Learned estimates of DFT results (not calculations)

| Crystal | Symmetry | Case | Functional | Result |
|---|---|---|---|---|
| SbIr₂Si₂ | I4/mmm | (001) facet | ML-RPBE | N adsorption energy (RPBE) 0.75 eV |
| Zr₂Pt₇Au | Amm2 | (011) facet | ML-RPBE | H adsorption energy (RPBE) -0.45 eV |
| TlPr₃O₆ | Ia3̄ | (111) facet | an ML model of the study of adsorption in HSE06 (starting from r²SCAN's structures) | HSE06-calculated hydrogen adsorption energy ΔE_H -1.24 eV |
| TiTc₂ | I4/mmm | (112) facet | ML-r²SCAN | H adsorption energy (r2SCAN) -0.97 eV |
| PaHCl₂ | P6₃ | (101̄0) facet | ML-r²SCAN | r2SCAN-calculated adsorption energy E_ads for OOH 2.92 eV |
| IrNi₂ | Fm3̄m | (111) facet | ML-r²SCAN | F adsorption energy (r2SCAN) -0.27 eV |
| Nb₂ZrC₂ | R3̄m | (0001) facet | ML-RPBE | H adsorption energy (RPBE) -1.13 eV |
| Pu₂ThAlPO₁₀ | R3 | (011̄2) facet | an ML model of the study of adsorption in HSE06 (starting from r²SCAN's structures) | HSE06-calculated fluorine adsorption energy ΔE_F 0.26 eV |
| Nb₂Cr₄C₃ | Amm2 | (111) facet | ML-RPBE | energy of adsorption of OH (GGA-RPBE) -1.45 eV |
| Ca₂Y₆SbSe₇ | P6₃/mmc | (202̄3) facet | an ML model of the study of adsorption in HSE06 (starting from r²SCAN's structures) | HSE06-calculated nitrogen adsorption energy ΔE_N -1.12 eV |
| Y2NiPd3Ge4 | P-4m2 | (112) surface | an ML model of the study of adsorption in HSE06+D4 (starting from r²SCAN's structures) | energy of adsorption of CO from the D4-corrected HSE06 hybrid functional -1.51 eV |
| TiVIr2 | P4/mmm | (102) surface | an ML model of the study of adsorption in HSE06 (starting from r²SCAN's structures) | HSE06-calculated hydrogen adsorption energy ΔE_H -0.98 eV |
| HfNb3C4 | R-3m | (01-18) surface | ML-RPBE | N adsorption energy (RPBE) 0.14 eV |
| TiCoLa2 | Amm2 | (100) surface | ML-RPBE | energy of adsorption of OOH (GGA-RPBE) 1.61 eV |
| CuPtFe | F4̄3m | (111) facet | ML-RPBE | H adsorption energy (RPBE) -0.30 eV |
| Mg₂GaCu₄Sn₂Pt₃ | Cmc2₁ | (111) facet | ML-RPBE | N adsorption energy (RPBE) 0.86 eV |
| Nb2SbRh3 | Cmmm | (131) surface | ML-RPBE | H adsorption energy (RPBE) -0.57 eV |
| Nb₅Ru₄B | Cmcm | (131) facet | ML-BEEF-vdW, on RPBE's structures | E_ads(H) from BEEF-vdW -0.87 eV |
| BaLi₂Zn₂Ni | Immm | (100) facet | ML-RPBE | O adsorption energy (RPBE) -1.77 eV |
| TaGe2 | Pnma | (102) surface | ML-r²SCAN | H adsorption energy (r2SCAN) -0.29 eV |
| Zn₅Sn | C2/m | (001) facet | an ML model of the study of adsorption in HSE06+D4 (starting from r²SCAN's structures) | energy of adsorption of CO from the D4-corrected HSE06 hybrid functional -0.19 eV |
| ScCuAs₂ | P4/nmm | (102) facet | an ML model of the study of adsorption in HSE06 (starting from r²SCAN's structures) | HSE06-calculated hydrogen adsorption energy ΔE_H -0.22 eV |
| CeNp₃ | P4̄c2 | (102) facet | ML-r²SCAN | S adsorption energy (r2SCAN) -3.33 eV |
| Hf₃Fe₂Ga₃ | P6₃/mcm | (101̄0) facet | ML-r²SCAN | H adsorption energy (r2SCAN) -1.06 eV |